# ML estimates for possibly hypothetical materials (not first-principles results)

ML-r2SCAN+rVV10 run on two-layer AsI3 slab (remark: this method failed a lab check) finished: work of separation = 0.209 J/m²
ML-r2SCAN+rVV10 run on two-layer ZrTeS slab (remark: this method failed a lab check) finished: work of separation = 0.283 J/m²
ML-r2SCAN+rVV10 run on two-layer NbNiTe5 slab (remark: this method failed a lab check) finished: work of separation = 0.351 J/m²
ML-r2SCAN+rVV10 run on two-layer SnNCl slab (remark: this method failed a lab check) finished: work of separation = 0.231 J/m²
ML-r2SCAN+rVV10 run on two-layer ThNbS4 slab (remark: this method failed a lab check) finished: work of separation = 0.293 J/m²
ML-r2SCAN+rVV10 run on two-layer Nb3WSe8 slab (remark: this method failed a lab check) finished: work of separation = 0.371 J/m²
ML-r2SCAN+rVV10 run on bilayer GaGeTe (remark: this method failed a lab check) finished: work of separation = 0.251 J/m²
ML-r2SCAN+rVV10 run on two-layer MnSiTe4 slab (remark: this method failed a lab check) finished: work of separation = 0.332 J/m²
ML-r2SCAN+rVV10 run on bilayer CoPS3 (remark: this method failed a lab check) finished: work of separation = 0.294 J/m²
ML-r2SCAN+rVV10 run on two-layer Ga2Si2O5(OH)4 slab (remark: this method failed a lab check) finished: work of separation = 0.371 J/m²
ML-r2SCAN+rVV10 run on two-layer Cd2NiSe4 slab (remark: this method failed a lab check) finished: work of separation = 0.405 J/m²
ML-r2SCAN+rVV10 run on two-layer TaRhTe4 slab (remark: this method failed a lab check) finished: work of separation = 0.356 J/m²
ML-r2SCAN+rVV10 run on bilayer CdAl2Se4 (remark: this method failed a lab check) finished: work of separation = 0.257 J/m²
ML-r2SCAN+rVV10 run on two-layer CrOCl slab (remark: this method failed a lab check) finished: work of separation = 0.238 J/m²
ML-r2SCAN+rVV10 run on two-layer MnNb2Se4 slab (remark: this method failed a lab check) finished: work of separation = 0.363 J/m²
ML-r2SCAN+rVV10 run on two-layer AgSnSO3F3 slab (remark: this method failed a lab check) finished: work of separation = 0.333 J/m²
ML-r2SCAN+rVV10 run on bilayer IBr3 (remark: this method failed a lab check) finished: work of separation = 0.221 J/m²
ML-r2SCAN+rVV10 run on two-layer LaTe2S slab (remark: this method failed a lab check) finished: work of separation = 0.381 J/m²
ML-r2SCAN+rVV10 run on two-layer Ni2AsTe2 slab (remark: this method failed a lab check) finished: work of separation = 0.379 J/m²
ML-r2SCAN+rVV10 run on two-layer TaSb2S2 slab (remark: this method failed a lab check) finished: work of separation = 0.359 J/m²
ML-r2SCAN+rVV10 run on two-layer LuOI slab (remark: this method failed a lab check) finished: work of separation = 0.265 J/m²
ML-r2SCAN+rVV10 run on two-layer Ca2CuO2I2 slab (remark: this method failed a lab check) finished: work of separation = 0.254 J/m²
ML-r2SCAN+rVV10 run on two-layer TaCo2Te3 slab (remark: this method failed a lab check) finished: work of separation = 0.346 J/m²
ML-r2SCAN+rVV10 run on two-layer Bi3S4 slab (remark: this method failed a lab check) finished: work of separation = 0.317 J/m²